| Crystal | Symmetry | Case | Method | Remark | Donor level (+/0) above Ev [eV] |
|---|---|---|---|---|---|
| KGdO2 | #166 | interstitial O (O_i) | ML-HSE06 | further charges may be stable | 0.71 |
| CuAsO4 | #12 | Mg-on-Cu substitution (Mg_Cu) | ML-HSE06 | further charges may be stable | 0.40 |
| Ba2ScAsO6 | #225 | interstitial Ba (Ba_i) | ML-r²SCAN with HSE06 band edges | further charges may be stable | 3.42 |
| ordered CdSe0.2S0.8 | #119 | Se antisite on the Cd site (Se_Cd) | ML-HSE06 | further charges may be stable | 0.57 |
| Ba3Al2P4 | #15 | interstitial P (P_i) | ML-r²SCAN with HSE06 band edges | further charges may be stable | 0.59 |
| KSnPS4 | P21/c | Sb on Sn's site | ML-r²SCAN with HSE06 band edges | further charges may be stable | 1.67 |
| Ca3VN3 | Cmcm | S on N's site | ML-HSE06 | further charges may be stable | 0.99 |
| Sr2SnO4 | #139 | Li-on-Sr substitution (Li_Sr) | ML-DD-RSH-CAM | further charges may be stable | 1.77 |
| Ba3SrO4 | Cmmm | La on Ba's site | ML-HSE06 | further charges may be stable | 3.45 |
| Sn4AsP3 | R-3 | S on As's site | ML-DD-RSH-CAM | further charges may be stable | 1.05 |
| CaLaCuSe2S | #63 | Sr-on-La substitution (Sr_La) | ML-r²SCAN+rVV10 with HSE06 band edges | further charges may be stable | 0.13 |
| Ba2InGaO5 | #74 | Ca-on-Ga substitution (Ca_Ga) | ML-HSE06 | further charges may be stable | 0.01 |